Compound & Symmetry & Method & Result \\
\hline
Mn$_{2}$C & Pbcn, no. 60 & ML-GGA-PBEsol & modulus of rigidity (G) 113 GPa \\
a-Si$_{0.46}$Mg$_{0.45}$La$_{0.09}$O$_{1.505}$ & - & an ML model of a learned potential & density ρ 3.09 g cm⁻³ \\